Estimated by a model fitted to DFT

crystal & symmetry & case & method & remark & result \\
\hline
AlN & P63mc & Cl migration by the vacancy mechanism, wurtzite, on N's site, paired with a vacancy of N, charge +3 & ML-predicted r2SCAN & - & migration energy 4.56 eV \\
4H-SiC & P63mc & Be on Si's site next to vanadium (V, which isn't a vacancy) on Si's site & ML-DFT-HSE06 & - & binding energy (positive if they attract) (between neutral defects) 1.45 eV \\
monoclinic HfO2 & P21/c & Ca on Hf's site next to Re on Hf's site & ML-predicted HSE06 & shallow levels aren't counted & energy of the 0/-1 transition above the valence band top 3.05 eV \\
α-quartz SiO2 & - & complex of the Y_Si substitutional defect and B occupying one Si site at nearest-neighbour separation & ML-predicted HSE06 & shallow levels aren't counted & -1/-2 level, VBM-referenced 3.97 eV \\
zinc-blende SiGe & F-43m & single B atom replacing Ge in the first coordination shell of an extra Mn atom between lattice sites, an ordered alloy & surrogate HSE06 & - & binding energy (positive if they attract) (between neutral defects) 1.35 eV \\
hexagonal GaN & - & S_N substitution paired with interstitial beryllium & ML-HSE06 & - & energy lowering upon pairing, S_N(+1) + Be_i(+2) + 2 e⁻ → S_N–Be_i(+1) -0.38 eV \\
InGaZnO4 & P2/m & substitutional Ba on the In sublattice next to a Na_In substitution, an ordered alloy & ML-HSE06 & - & energy lowering upon pairing, Ba_In(+1) + Na_In(0) → Ba_In–Na_In(+1) 1.17 eV \\
α-Al2O3 & - & complex of As in place of one Al atom and a Sc atom occupying an Al site & ML-HSE06 & shallow levels aren't counted & ε(+2/0) referenced to the valence band edge 3.81 eV \\